Output of a DFT surrogate for materials that may not exist:

ScZrS<sub>4</sub> [I4<sub>1</sub>/a, tetragonal], Sc vacancy defect (Vac<sub>Sc</sub>) | ML-HSE06 (remark: further charges may be stable) | E(-/0) - E<sub>VBM</sub> 0.45 eV
Ag<sub>3</sub>SbS<sub>4</sub> [I-42m, tetragonal], Ag vacancy defect (Vac<sub>Ag</sub>) | ML-r2SCAN with HSE06 band edges (remark: further charges may be stable) | E(-/0) - E<sub>VBM</sub> 0.05 eV
Ga<sub>8</sub>As<sub>7</sub>P [F-43m, cubic], substitutional C impurity at the P site (C<sub>P</sub>) | ML-HSE06 (remark: further charges may be stable) | E(-/0) - E<sub>VBM</sub> 0.03 eV
Mn2Pt3Se8 [Pbam], Re on Mn's site | ML-r2SCAN with HSE06 band edges (remark: further charges may be stable) | E(-/0) - E<sub>VBM</sub> 1.02 eV